Approximate values: calculated results with some random noise added.

Note on the fluorine interstitial at the interface between In₀.₅Ga₀.₅P and the GaAs(001) substrate (2D concentration of 1.56×10¹⁴ atoms per cm²): segregation energy (from the interior of In0.5Ga0.5P) with approximate r²SCAN is about -0.27 eV.
Our approximate r²SCAN estimate of the activation energy of diffusion for diffusion of the Nb_Ni-v_Ni complex in fcc Ni (Fm-3m) is 2.30 eV.
The approximate HSE06 functional places the energy relative to the main interface site (as an interstitial, in the interior of Si0.75Ge0.25) for Cl_i at the Si/Si₀.₇₅Ge₀.₂₅(001) heterointerface (2D concentration of 1.66×10¹⁴ atoms per cm²) (remark: the alloy is an ordered stand-in) at about 0.05 eV.
For reference, the approximate HSE06 transition level above valence band (+1/0) for a gallium dopant on an indium site in bixbyite In₂O₃ (Ia-3) is about 0.19 eV.
In this work, the transition level above valence band (+2/+1) for a boron dopant on a silicon site neighboring a nitrogen-on-oxygen antisite in sinoite (N₂OSi₂) at the approximate PBE0 level is 0.8 eV.
With exchange and correlation described by approximate r²SCAN+rVV10 with HSE06 band edges, the hole barrier from the lower sheet into the upper for monolayer LaOBr stacked on monolayer In2Se3-oct (remark: this method failed a lab check: barrier for holes) is 0.74 eV.
Note on diffusion of the In_Ni-v_Ni complex in fcc Ni (Fm-3m): activation energy of diffusion with approximate r²SCAN is 2.30 eV.
The approximate HSE06 prediction for the binding energy (positive if they attract) (between neutral defects) of C on Si's site next to interstitial N in diamond cubic Si (Fd-3m) is 0.70 eV.
Approximate HSE06 binding energy (positive if they attract) (between neutral defects) for a gallium dopant on a silicon site neighboring a gallium dopant on a silicon site in zincblende GeSi (ordered arrangement of the alloy atoms): about 0.3 eV.
Approximate HSE06 with spin–orbit coupling hole barrier from the first layer into the second for In0.1875Ga0.8125As0.625Sb0.375/In0.6875Al0.3125As0.4375Sb0.5625 on InAs(001): 0.12 eV.
Method: approximate r²SCAN+rVV10 with HSE06 band edges; property: valence offset (film less substrate); structure: a film of sodalite-type Ca₄Al₆O₁₃(100) on pyrite-type RuTe₂(100); value: about -1.9 eV.
The conduction band offset (In0.5Al0.5As less In0.5Ga0.5As) that approximate HSE06 assigns to the interface of In₀.₅Al₀.₅As grown on (001) In₀.₅Ga₀.₅As is 0.6 eV.
In approximate HSE06, the metastable transition level below conduction band (-1/-2) associated with a magnesium dopant on a titanium site neighboring a magnesium dopant on a titanium site in rutile O₂Ti (P4₂/mnm) (remark: sensitive to the host's soft mode) is about 2.2 eV.
What does approximate r²SCAN+rVV10 with HSE06 band edges give for the conduction offset (film less substrate) of a film of cubic AlAs(110) on perovskite YScO₃(001)? about -1.77 eV.
